Surrogate-model predictions for possibly hypothetical materials:

Calculations on In$_4$Zn$_3$CaGe$_4$N$_{12}$ in P1, No. 1 with ML-DFT (r2SCAN) yield a bulk modulus K of 154 GPa.
With ML-r2SCAN on a learned potential's paths, we obtain for V$_\text{Nb}$ migration in niobium gallium carbide Nb$_2$GaC in P6$_3$/mmc, No. 194 (path: the easiest) a migration energy ΔE$_m$ of 3.8 eV.